Surrogate-model predictions

Task: estimate the ML-predicted r²SCAN+rVV10 result for the NaScO2(10-14) [R-3m]/Te2SO7(010) [Pmn21] interface.
Answer: work of separation 0.3 J/m2

Task: estimate the ML-predicted r²SCAN+rVV10 result for the MoO2(001) [P42/mnm]/ZrN(100) [Fm-3m] interface.
Answer: work of separation 2.8 J/m2

Task: estimate the ML-predicted r²SCAN+rVV10 result for the In(001) [I4/mmm]/TaP(101) [I41md] interface.
Answer: work of separation 1.9 J/m2

Task: estimate the ML-predicted r²SCAN+rVV10 result for the Ba2ZnN2(110) [I4/mmm]/CaF2(111) [Fm-3m] interface.
Answer: work of separation 0.5 J/m2

Task: estimate the ML-predicted r²SCAN+rVV10 result for the NdPt2(110) [Fd-3m]/YB12(100) [Fm-3m] interface.
Answer: work of separation 3.4 J/m2

Task: estimate the ML-predicted r²SCAN+rVV10 result for the TaN(11-20) [P-6m2]/RbErO2(0001) [R-3m] interface (remark: this method failed a lab check: work of separation).
Answer: work of separation 0.4 J/m2

Q: What does ML-predicted r²SCAN+rVV10 give for the Y5Ge3(0001) [P63/mcm]/RbDyS2(0001) [R-3m] interface (remark: this method failed a lab check: work of separation)?
A: The work of separation is 1.1 J/m2.

Task: estimate the ML-predicted r²SCAN+rVV10 result for the SiO2(10-10) [P3221]/TlCl(110) [Pm-3m] interface.
Answer: work of separation 1.5 J/m2